Machine-learning estimates, not calculations

rhombohedral LaCuO₃ (112̄0)/orthorhombic ScGe (111) interface
functional: ML-predicted r²SCAN+rVV10
ideal work of separation: 3.76 J m-2

cubic LiGa (111)/tetragonal Y₂BiO₂ (101) interface
functional: ML-predicted r²SCAN+rVV10
ideal work of separation: 1.29 J m-2

film of La (111) on Sr-terminated SrHfO₃ (010) (orthorhombic perovskite type)
functional: ML-predicted r²SCAN+rVV10
remark: this method failed a lab check: a work of adhesion's change between two substrates
ideal work of separation: 1.26 J m-2

cubic LiBr (110)/orthorhombic Rh₂O₃ (100) interface
functional: ML-predicted r²SCAN+rVV10
ideal work of separation: 1.07 J m-2

cubic CoGa (110)/tetragonal TaNi₂ (001) interface
functional: ML-predicted r²SCAN+rVV10
ideal work of separation: 3.92 J m-2

TiSi₂ (021) (Cmcm)/cubic Y₂O₃ (110) interface
functional: ML-predicted r²SCAN+rVV10
remark: this method failed a lab check: work of separation
ideal work of separation: 1.51 J m-2

tetragonal PbClF (001)/hexagonal AgCoO₂ (0001) interface
functional: ML-predicted r²SCAN+rVV10
ideal work of separation: 0.61 J m-2

tetragonal Zr₅Te₄ (110)/orthorhombic Ti₆Ge₅ (010) interface
functional: ML-predicted r²SCAN+rVV10
ideal work of separation: 1.37 J m-2